* monoclinic CuAgMoSe4 in C2/c, Ta dopant on a Mo site (Ta_Mo): ML-r²SCAN+rVV10 with HSE06 band edges (remark: further charges may be stable) E(0/-) - E_VBM 0.23 eV